Surrogate-model predictions

| formula | symmetry | system | functional | remark | result |
|---|---|---|---|---|---|
| zinc-blende SiGe | - | vanadium at the Ge position next to a Si vacancy defect, alloy in an ordered configuration | ML-predicted HSE06 | shallow levels aren't counted | transition level above valence band (-1/-2) 0.74 eV |
| zinc-blende GaP | F-43m | complex of Sb occupying one Ga site and Mn at an interstitial site at nearest-neighbour separation | ML-HSE06 | shallow levels aren't counted | (0/-1) level measured from the valence band maximum 2.21 eV |
| β-Ga2O3 | - | N_O-O_i pair | ML-HSE06 | shallow levels aren't counted | +3/+2 level, VBM-referenced 1.23 eV |
| cubic GaAs | - | As_Ga-In_Ga pair | surrogate HSE06 | shallow levels aren't counted | +2/+1 ionization level above the VBM 0.46 eV |
| hafnon, HfSiO4 | - | Sc at a Hf site next to a C interstitial | ML-estimated HSE06 | shallow levels aren't counted | transition level above valence band (+3/+1) 3.16 eV |
| quartz-type GeO2 | - | Ti on Ge's site next to Y on Ge's site | ML-HSE06 | shallow levels aren't counted | +2/+1 level relative to the VBM 0.41 eV |
| diamond cubic Si | - | complex of an extra, interstitial chlorine atom and a manganese atom at an interstitial site | surrogate HSE06 | shallow levels aren't counted | +2/+1 level, VBM-referenced 0.51 eV |
| c-BAs | - | first-neighbour pair formed by the V_B defect and Zr on the B sublattice | ML-predicted HSE06 | shallow levels aren't counted | position of the +1/0 level above the VBM 0.22 eV |
| monoclinic HfO2 | - | nearest-neighbor pair of a vacancy on the Hf site and Mo in place of one Hf atom | ML-HSE06 | shallow levels aren't counted | ε(+1/-2) above the valence band maximum 1.53 eV |
| α-Al2O3 | R-3c | Cu_Al-Ge_Al complex | ML-estimated HSE06 | shallow levels aren't counted | transition level above valence band (+2/+1) 0.21 eV |
| zincite (ZnO) | - | C substituting for O adjacent to the Be interstitial | estimated HSE06 | shallow levels aren't counted | transition level above valence band (+4/+2) 0.06 eV |
| bixbyite Y2O3 | - | substitutional silicon on the yttrium sublattice next to tellurium substituting for oxygen | ML-HSE06 | shallow levels aren't counted | transition level above valence band (+3/+1) 1.59 eV |
| wurtzite GaN | - | nearest-neighbour configuration of a single Y atom replacing Ga and substitutional Cu on the Ga site | ML-estimated HSE06 | shallow levels aren't counted | 0/-1 ionization level above the VBM 0.71 eV |
| zincblende indium phosphide | F$\bar{4}$3m | substitutional S on the P site complexed with interstitial vanadium | ML-predicted HSE06 | shallow levels aren't counted | (2+/3+) charge transition level above the VBM 0.26 eV |
| wurtzite BeO | - | Cd on Be's site next to interstitial F | ML-predicted HSE06 | shallow levels aren't counted | 0/-1 charge-state transition energy above the VBM 2.36 eV |
| quartz (SiO2) | P3221 | V_Si-Cu_i complex | surrogate HSE06 | shallow levels aren't counted | -2/-3 ionization level above the VBM 5.64 eV |
| crystalline InGaZnO4, with Ga and Zn ordered in rows | - | As_Zn-Ca_Ga complex | estimated HSE06 | shallow levels aren't counted | +1/0 thermodynamic level (from VBM) 2.14 eV |
| h-BN | P63/mmc | N_B-V_B complex | estimated HSE06 | shallow levels aren't counted | +1/0 charge-state transition energy above the VBM 1.39 eV |
| monoclinic ZrO2 | P21/c | first-neighbour pair formed by a single B atom replacing Zr and Cl at a site normally held by O | ML-estimated HSE06 | shallow levels aren't counted | +4/+2 charge-state transition energy above the VBM 0.75 eV |
| HfZrO4 | Pc | nearest-neighbour pair of the O_Zr substitutional defect and one Fe atom in place of a host Zr atom, an ordered alloy | estimated HSE06 | shallow levels aren't counted | energy of the -5/-6 transition above the valence band top 4.47 eV |
| cubic CaF2 | - | bromine replacing a fluorine atom next to silicon on the calcium site | ML-HSE06 | shallow levels aren't counted | E(+4/+3) − E_VBM 1.04 eV |
| rutile TiO2 | P42/mnm | nearest-neighbour pair of the La-on-Ti substitution and the Na interstitial | ML-HSE06 | shallow levels aren't counted | ε(+1/0) referenced to the valence band edge 0.46 eV |
| A-La2O3 | - | N_O-Li_i complex | ML-HSE06 | shallow levels aren't counted | thermodynamic +3/+1 level above the valence band 1.8 eV |
| wurtzite AlN | - | one As atom in place of a host N atom next to one Cd atom in place of a host Al atom | ML-estimated HSE06 | shallow levels aren't counted | thermodynamic +2/+1 level above the valence band 1.16 eV |
| tungstenite (WS2) | P63/mmc | complex of C substituting for S and Se on the S site | ML-estimated HSE06 | shallow levels aren't counted | thermodynamic charge transition level (-1/-2) from the valence band 1.4 eV |
| diamond (C) | - | interstitial H next to interstitial Na | surrogate HSE06 | shallow levels aren't counted | transition level above valence band (+2/+1) 0.4 eV |
| zinc-blende ZnTe | - | Si on Zn's site next to interstitial Be | ML-predicted HSE06 | shallow levels aren't counted | transition level above valence band (+2/0) 1.27 eV |
| beta-Si3N4 | P63/m | interstitial Fe next to interstitial Fe | estimated HSE06 | shallow levels aren't counted | transition level above valence band (0/-2) 5.11 eV |
| litharge-type SnO | - | F_O-C_i complex | ML-HSE06 | shallow levels aren't counted | transition level for +3/+1 relative to the VBM 0.18 eV |
| bixbyite In2O3 | Ia-3 | P_O-S_O pair | ML-HSE06 | shallow levels aren't counted | ε(+3/+1) − E_V 1.59 eV |
| sinoite (Si2N2O) | - | complex of a vacancy left by a missing N atom and Cl occupying one O site at nearest-neighbour separation | surrogate HSE06 | shallow levels aren't counted | ε(0/-2) above the valence band maximum 5.19 eV |